A fitted model's guesses for real and hypothetical materials:

[ML-r2SCAN+rVV10] P63/mmc Re(0001) on R3m Sb2TeSe2(0001) (remark: this method failed a lab check): work of separation = 1.55 J/m²
[ML-r2SCAN+rVV10] lead(100)/1L-MoSSe (S side down) junction: unrelaxed work of separation = 0.42 J/m²
[ML-r2SCANh] Sn2ZnMgAs4 in I-4, no. 82: electronic permittivity = 10.6
[ML-HSE06] CeKON in R3m, no. 160, (20-25) surface, from the bulk band edges: ionization energy = 3.16 eV
[ML-HSE06] CaBaAs in I4/mmm, no. 139: estimated band gap = 0.00 eV
[ML-r2SCAN+rVV10] a-Te0.86La0.08Si0.06Ox (remark: a learned potential made the glass): density = 5.47 g/cm³
[ML-r2SCAN with HSE06 band edges] titanium silicon carbide/gallium nitride (0001) stack (remark: this method failed a lab check): electron barrier = 1.35 eV
[ML-r2SCAN+U and HSE06] FeVO4 in P21: static permittivity = 21.7
[ML-r²SCAN] HoCrFeC2 in I-4m2 (remark: 4f levels left out): estimated band gap = 0.00 eV
[ML-RPBE] YPd6Zn6 in Immm, (010) surface: adsorption energy of H by RPBE = -0.20 eV
[ML-PBEsol] Hf2CSe in P63/mmc, no. 194: bulk modulus = 176 GPa
[ML-r²SCAN] AuTi5Sb3 in P-3m1, no. 164: energy of formation = -0.54 eV/atom